Approximate values from a learned model for possibly hypothetical materials

We ran ML-r2SCAN+rVV10 with HSE06 band edges on CdO(100) (Fm-3m) with a HfGe2(010) (Cmcm) overlayer (remark: this method failed a lab check) and found that its barrier height Φ_Bn is -1.07 eV.
We ran ML-r2SCAN with HSE06 band edges on RhIn on Ge(111) (remark: this method failed a lab check) and found that its barrier height Φ_Bn is 0.67 eV.
When YNi3 on 3C-SiC(110) is calculated with ML-r²SCAN, the areal energy density of the interface is 1.59 J m-2.
We ran ML-r2SCAN+rVV10 with HSE06 band edges on SrSi6N8(010) (Imm2) with a Mo(110) (Im-3m) overlayer (remark: this method failed a lab check) and found that its barrier height Φ_Bn is 2.07 eV.
We ran ML-r²SCAN on AcRh2Ge2 (space group P21/c) and found that its estimated bandgap energy is 0.00 eV.
When amorphous Y0.66Ta0.31Si0.03O1.825 is calculated with an ML model of a learned potential, the density is 5.93 g/cm³.
When As-site O in Ta4Co5As5 (space group I-4, tetragonal) is calculated with ML-HSE06 (remark: further charges may be stable), the E(+/0) - E_VBM is 0.70 eV.
When the (110) surface of Nb2Ni3S8 (space group Pbam) (from the bulk band edges) is calculated with ML-HSE06, the ionization potential (IP) is 6.03 eV.
We ran ML-r²SCAN on ScZrMo2 (space group Cmcm, orthorhombic) and found that its plasma frequency is 4.11 eV.
When Ra3Hf6Mg5Se2O26(010) surface (space group P-1, triclinic) is calculated with an ML model of the study of adsorption in HSE06+D4 (starting from r2SCAN's structures), the energy change on fluorine adsorption using the HSE06 hybrid functional with Grimme's D4 dispersion is 0.77 eV.
We ran an ML model of a dielectric-dependent hybrid + SOC on the interface of β-(Al0.375Ga0.625)2O3 with β-(Al0.75Ga0.25)2O3 grown on β-Ga2O3(001) (remark: this method failed a lab check) and found that its conduction band offset E_c(second layer) − E_c(first layer) is 0.64 eV.
When the interface of InGaP (62.5% In) with AlGaAs (81.25% Al) grown on InAs(110) is calculated with ML-HSE06 + SOC (remark: this method failed a lab check), the valence band offset E_v(first layer) − E_v(second layer) is -0.01 eV.